At the ML-r²SCAN+U level, TlCa2NbO6 in #14 shows an isochoric specific heat capacity (298 K) of 0.429 J g⁻¹ K⁻¹. At the ML-r²SCAN+U level, SrEuSO6 in C2 shows an isochoric specific heat capacity (298 K) of 0.449 J g⁻¹ K⁻¹. According to ML-r²SCAN+rVV10, Tl3PS3 in R3m has an isochoric specific heat capacity (298 K) of 0.215 J g⁻¹ K⁻¹. At the ML-r2SCAN meta-GGA level, EuGd2Te4 in #62 shows an isochoric specific heat capacity (298 K) of 0.176 J g⁻¹ K⁻¹. At the ML-r²SCAN+rVV10 level, SiSeO in #14 shows an isochoric specific heat capacity (298 K) of 0.460 J g⁻¹ K⁻¹. At the ML-r2SCAN meta-GGA level, Ag6Fe2PtS8 in P-4m2 shows an isochoric specific heat capacity (298 K) of 0.324 J g⁻¹ K⁻¹. At the ML-r²SCAN+U level, MgCe4VO8 in #65 shows an isochoric specific heat capacity (298 K) of 0.388 J g⁻¹ K⁻¹. According to ML-r²SCAN+U, Ba2Zn2Ga2Cr7Ge2O22 in #164 has an isochoric specific heat capacity (298 K) of 0.486 J g⁻¹ K⁻¹. According to ML-r2SCAN meta-GGA, Cs4Rb4Be3Ge3O10 in #15 has an isochoric specific heat capacity (298 K) of 0.378 J g⁻¹ K⁻¹. According to ML-r2SCAN meta-GGA, Sc2Ge2O7 in #227 has an isochoric specific heat capacity (298 K) of 0.567 J g⁻¹ K⁻¹. At the ML-r2SCAN meta-GGA level, NaMgAs in P4/nmm shows an isochoric specific heat capacity (298 K) of 0.579 J g⁻¹ K⁻¹. According to ML-r²SCAN+U, Li8Ta7O22 in #4 has an isochoric specific heat capacity (298 K) of 0.420 J g⁻¹ K⁻¹.